Within ML-r2SCAN, K2UO2S2 in No. 12 is found to have a ΔH_f of -2.26 eV per atom.
Ba2Pt5Si2 in Cmcm was studied in ML-r2SCAN, where its K_0 equals 106 GPa.
amorphous Ge25Sb24As3Se48 was studied in ML-r2SCAN+D3 (remark: a learned potential made the glass), where its estimated band gap (tail states excluded) equals 1.32 eV.
Within ML-r2SCAN, K5H4Cl in No. 166 is found to have an estimated energy band gap of 3.98 eV.
The (0001) face of ZrTiZn6 in No. 187 was studied in ML-r2SCAN, where its work function equals 4.19 eV.
A dilute solid solution of aluminum in fcc Cu was studied in ML-r2SCAN, where its enthalpy of solution from the pure element equals -0.76 eV.
Within ML-r2SCAN, amorphous 55Al2O3–45TiO2 (mol%) (remark: a learned potential made the glass) is found to have an estimated band gap including tail states of 3.13 eV.
Si2Ru3O10 in No. 25 was studied in ML-B3LYP (remark: without LO-TO splitting), where its highest Γ-point phonon frequency equals 919 cm-1.
Within ML-r2SCAN with HSE06 band edges, CdZnTe2(001) contacted by Hf3Rh5 (remark: this method failed a lab check) is found to have an electron barrier height of 0.73 eV.
Within ML-HSE06, Li3Fe2F7 in No. 194 is found to have an optical dielectric constant of 2.17.
Within ML-r2SCAN+rVV10, a dilute solid solution of iridium in C in No. 194 is found to have an enthalpy of solution from the pure element of 5.61 eV.
Within ML-r2SCAN, CaLa3Cu2 in Pmc21 is found to have a G-modulus of 12.9 GPa.